Machine-learning estimates, not calculations

{"compound": "o-HfO2", "space_group": "Pca21", "system": "oxygen on the hafnium site complexed with hafnium-site zirconium", "method": "ML-HSE", "E_bind (positive means attraction) for O_Hf•• + Zr_Hf× → (O_Hf-Zr_Hf)•• [eV]": 0.15}
{"compound": "diamond cubic Si", "space_group": "Fd-3m", "system": "Zn on Si's site next to interstitial Mn", "method": "ML-HSE", "E_bind (positive means attraction) for E_F at the CBM [eV]": 1.32}
{"compound": "zinc-blende GeSi", "space_group": "F-43m", "system": "beryllium interstitial complexed with the fluorine interstitial, atomically ordered alloy", "method": "ML-predicted HSE", "E_bind (positive means attraction) for E_F at the VBM [eV]": 0.47}
{"compound": "cubic Sc2O3", "space_group": "Ia-3", "system": "Ba on Sc's site next to interstitial N", "method": "ML-predicted HSE", "E_bind (positive means attraction) for Ba_Sc′ + N_i•• → (Ba_Sc-N_i)• [eV]": 1.1}
{"compound": "low quartz (O2Si)", "system": "missing oxygen atom complexed with the lithium interstitial", "method": "ML-estimated HSE", "E_bind (positive means attraction) for E_F at the VBM [eV]": -1.63}
{"compound": "GaSb", "system": "gallium-site strontium complexed with the hydrogen interstitial", "method": "estimated HSE", "E_bind (positive means attraction) for Sr_Ga′ + H_i• → (Sr_Ga-H_i)× [eV]": 0.61}
{"compound": "2H-S2W", "system": "tungsten-site potassium complexed with the fluorine interstitial", "method": "surrogate HSE", "E_bind (positive means attraction) for K_W• + F_i′ → (K_W-F_i)× [eV]": 1.42}
{"compound": "tetragonal O3SrTi", "space_group": "I4/mcm", "system": "strontium-site lanthanum complexed with the vanadium interstitial", "method": "estimated HSE", "E_bind (positive means attraction) for E_F at the CBM [eV]": 0.01}
{"compound": "GaInO4Zn", "space_group": "P2/m", "system": "indium-site lithium complexed with indium-site tungsten, atomically ordered alloy", "method": "surrogate HSE", "E_bind (positive means attraction) for Li_In′′ + W_In••• → (Li_In-W_In)• [eV]": 2.39}
{"compound": "GaN", "system": "gallium-site tin complexed with gallium-site tungsten", "method": "ML-estimated HSE", "E_bind (positive means attraction) for Sn_Ga• + W_Ga× → (Sn_Ga-W_Ga)• [eV]": 0.05}
{"compound": "monoclinic O2Zr", "system": "zirconium-site gallium complexed with zirconium-site manganese", "method": "estimated HSE", "E_bind (positive means attraction) for E_F at the CBM [eV]": -0.24}
{"compound": "rhombohedral AlLaO3", "space_group": "R-3c", "system": "aluminum-site lutetium complexed with lanthanum-site yttrium", "method": "estimated HSE", "E_bind (positive means attraction) for Lu_Al• + Y_La× → (Lu_Al-Y_La)• [eV]": 0.17}
{"compound": "zinc-blende AsB", "system": "boron-site strontium complexed with the vanadium interstitial", "method": "estimated HSE", "E_bind (positive means attraction) for neutral defects [eV]": 1.69}
{"compound": "monoclinic Ga2O3", "system": "gallium-site yttrium complexed with a native oxygen interstitial", "method": "ML-HSE", "E_bind (positive means attraction) for Y_Ga× + O_i• → (Y_Ga-O_i)• [eV]": 0.37}
{"compound": "AlN", "system": "aluminum-site silicon complexed with the chlorine interstitial", "method": "ML-HSE", "E_bind (positive means attraction) for Si_Al• + Cl_i• → (Si_Al-Cl_i)•• [eV]": -0.46}
{"compound": "C", "space_group": "Fd-3m", "system": "Au on C's site next to Ge on C's site", "method": "ML-HSE", "E_bind (positive means attraction) for neutral defects [eV]": 1.23}
{"compound": "zinc-blende ZnSe", "space_group": "F-43m", "system": "Cd on Zn's site next to interstitial Be", "method": "surrogate HSE", "E_bind (positive means attraction) for E_F at the VBM [eV]": 0.19}
{"compound": "HfZrO4", "space_group": "Pc", "system": "Re on Zr's site next to Zn on Hf's site, an ordered alloy", "method": "ML-HSE", "E_bind (positive means attraction) for E_F at midgap [eV]": 1.03}
{"compound": "alpha-quartz GeO2", "system": "germanium-site gallium complexed with germanium-site titanium", "method": "ML-predicted HSE", "E_bind (positive means attraction) for Ga_Ge× + Ti_Ge× → (Ga_Ge-Ti_Ge)× [eV]": 0.31}
{"compound": "OZn", "system": "nickel interstitial complexed with a native zinc interstitial", "method": "ML-estimated HSE", "E_bind (positive means attraction) for neutral defects [eV]": 0.47}
{"compound": "zinc-blende SZn", "system": "sulfur-site iodine complexed with zinc-site antimony", "method": "ML-estimated HSE", "E_bind (positive means attraction) for I_S• + Sb_Zn′ → (I_S-Sb_Zn)× [eV]": 0.84}
{"compound": "zircon-type HfO4Si", "system": "silicon-site tungsten complexed with the potassium interstitial", "method": "ML-HSE", "E_bind (positive means attraction) for W_Si′ + K_i• → (W_Si-K_i)× [eV]": 1.02}
{"compound": "Ge", "system": "substitutional boron impurity complexed with the chlorine interstitial", "method": "ML-HSE", "E_bind (positive means attraction) for B_Ge′ + Cl_i• → (B_Ge-Cl_i)× [eV]": 0.67}
{"compound": "bixbyite In2O3", "space_group": "Ia-3", "system": "B on In's site next to N on O's site", "method": "estimated HSE", "E_bind (positive means attraction) for E_F at midgap [eV]": 2.04}